Estimates, from a fitted model

Each compound, then its ML-estimated band gap [eV]
Si0.88Sn0.12C: 2.49
NaMgP2Se6: 2.36
Mo0.69W0.31S0.32Se1.68: 1.66
Sr2DyTaO6: 4.53
KTbCdO3: 3.72
Al0.85Ga0.15Sb0.19As0.81: 1.76
Cu0.15Ho1.85CdS4: 2.27
Tl2Si(AsSe3)2 (#147): 1.42
CrCu3AgGe3O11: 1.96
Ba2Na2GdS5: 3.29
BaZnGeS4: 3.55
CaGa2P2: 1.13
NbCuO2: 1.19
NbAgS3: 0.84
CdS0.92Se0.08: 2.30
Fe0.7Te0.92As0.3: 0.43
Cs2CaSe2(H2O)2: 3.58
BaCo0.67Ni0.33S2: 0.83
Si2PtO6: 2.75
La5As1.5P0.5Se9Cl3: 2.13
Cd3(TeCl)2: 2.57
Al2In5Ag3Te8Se4: 1.27
Si2INO2: 5.10
Bi2Te1.74Se1.26: 0.24
KBSe2O8: 4.90
LiSi2As3: 1.66
Na2CuO2 (#71): 1.73
Cd0.98Mg0.02S: 2.51
TbTeAsSe2: 0.74
Cd0.1Pb0.9SeO3: 3.91
Ba1.4Sr0.6ZnO2Cl2: 3.95
SnH5CI2.19Br0.81N2: 1.77